{"formula": "MgAg₃Si₄", "sg": "I4/mmm", "xc": "ML-DFT-r2SCAN", "real part of the dielectric function at 633 nm": -9}
{"formula": "LaSnGe", "sg": "Cmcm", "xc": "ML-DFT-r2SCAN", "dip reflectance [%]": 45}
{"formula": "SbSn₄", "sg": "I4/mmm", "xc": "ML-DFT-r2SCAN", "single-crystal elastic constant C13 [GPa]": 27}
{"formula": "Cr₂Ni₆Ir", "sg": "Fmmm", "xc": "ML-DFT-r2SCAN", "optical absorption per unit volume of a small spherical particle in water between 700 and 1350 nm [μm²/μm³]": 3.0}
{"formula": "Ga₁₀Cu₉Ge₂Rh₃", "sg": "Cmmm", "xc": "ML-DFT-r2SCAN", "resistivity–mean free path product (ρλ) [×10⁻¹⁶ Ω m²]": 14}
{"formula": "Rb₁₂Mn₅ZnO₃F₁₈", "sg": "P3̄", "xc": "ML-r²SCAN+U", "elastic modulus [GPa]": 47}
{"formula": "Zn₄As₂Se", "sg": "P4̄m2", "xc": "ML-r²SCAN+rVV10 shifted to the HSE06 gap", "photon energy at which the direct absorption coefficient reaches 10 μm⁻¹ [eV]": 2.6}
{"formula": "AcScTeO₆", "sg": "P312", "xc": "ML-DFT-r2SCAN", "cohesive energy [eV/atom]": 5.7}